Surrogate-model predictions

{"compound": "monoclinic HfO2", "system": "Sr on the Hf sublattice and Mo substituting for Hf on neighbouring sites", "method": "ML-HSE06", "pair binding energy (Mo_Hf(-1) + Sr_Hf(-2) → Mo_Hf–Sr_Hf(-3)) [eV]": -0.34}